Calculated results with some random noise added

Si on Hf's site next to Sr on Hf's site in monoclinic HfO2 was studied in approximate HSE06, where its complex binding energy, Si_Hf(0) + Sr_Hf(-2) → Si_Hf–Sr_Hf(-2) equals 0.95 eV.
An arsenic atom occupying a silicon site beside an arsenic atom occupying a silicon site in c-Si was studied in approximate HSE06, where its binding energy for As_Si(+1) + As_Si(+1) → As_Si–As_Si(+2) equals -0.45 eV.
Within approximate HSE06, a pair made of vanadium at the Si position and a C-on-Si antisite defect in 4H-carborundum is found to have a binding energy (positive if they attract) (C_Si(0) + vanadium_Si(0) → C_Si–vanadium_Si(0)) of 0.02 eV.
Within approximate HSE06, an Al_Si substitution paired with a missing oxygen atom in alpha-quartz SiO2 in P3221 is found to have a binding energy in the neutral charge state of 2.5 eV.
The C_O-Cl_O complex in α-Al2O3 was studied in approximate HSE06 (remark: C_O–Cl_O(+5) may not be converged; the host may rearrange around C_O–Cl_O(+5); C_O(+4) may not be converged), where its energy gain upon C_O(+4) + Cl_O(+1) → C_O–Cl_O(+5) equals -0.76 eV.